Within ML-r2SCAN+rVV10, a-Si-Y-Zn-O-N (cation ratio Si:Y:Zn = 59:24:17, N/(N+O) = 0.48) (remark: a learned potential made the glass) is found to have a formation energy of -2.1 eV/atom.

Within ML-r²SCAN, the Ce2SbN2 (001) surface (space group I4/mmm) is found to have a work function φ of 5.1 eV.

MgPbGeO4 (space group Pnma) was studied in ML-r2SCAN+rVV10, where its predicted band gap equals 3.5 eV.

amorphous Co–Nb–P alloy (74 at.% Co, 6 at.% Nb and 20 at.% P) was studied in ML-r²SCAN (remark: a learned potential made the glass), where its mass per unit volume equals 8.2 g cm⁻³.

Within ML-r2SCAN+rVV10 with HSE06 band edges, a substitutional niobium impurity at the zirconium site in ordered ZrSe0.5S1.5 (space group C2/m) (in the growth that favours it most) (remark: further charges may be stable) is found to have a defect formation energy E^f for a mid-gap Fermi level of 0.4 eV.

The (100) surface of CaSi2 (space group Pnma) (from the bulk band edges) was studied in ML-HSE, where its VBM depth below vacuum equals 3.5 eV.

Within ML-r2SCAN+U, Ruddlesden–Popper Fe2La2SrO7 (space group I4/mmm) (remark: without LO-TO splitting) is found to have an ω_max(Γ) of 658 cm-1.

the AlFePt2 (10-12) surface (space group P-31m) was studied in ML-r²SCAN, where its hydrogen adsorption energy calculated with the r²SCAN functional equals -0.5 eV.

Within ML-r²SCAN, MnNi3 (space group Pnma) is found to have an electron-phonon resistivity at 300 K of 11 μΩ cm.

Within ML-r2SCAN+rVV10, amorphous B47Si43H10 at 2.249 g/cm³ (remark: a learned potential made the glass) is found to have a formation energy of 0.2 eV/atom.

LiZr4Mg (space group P4/mmm) was studied in ML-r²SCAN, where its ħω_p equals 3.1 eV.

Within ML-r2SCAN with HSE06's shift, a-Ge–Si–Sb–Se (23 at.% Ge, 28 at.% Si, 18 at.% Sb and 31 at.% Se) (remark: a learned potential made the glass; this method failed a lab check) is found to have a predicted Tauc optical gap of 0.8 eV.

GaTe monolayer contacted by Ag (100) was studied in ML-r2SCAN+rVV10 with HSE06 band edges (remark: this method failed a lab check), where its Schottky barrier to the conduction band equals 0.5 eV.

Within ML-r2SCAN with HSE06 band edges, interstitial Nd in Nd3Al5O12 (space group Ia-3d) (in the growth that favours it most) (remark: further charges may be stable) is found to have a defect formation energy E^f for a mid-gap Fermi level of 3.4 eV.

Within ML-HSE, a-Si-Y-Al-O-N (cation ratio Si:Y:Al = 66:17:17, N/(N+O) = 0.26) (remark: a learned potential made the glass) is found to have a predicted E_g including tail states of 4.7 eV.

Cr4AlLiS8 (space group F-43m) was studied in ML-r2SCAN+rVV10, where its bulk modulus equals 85 GPa.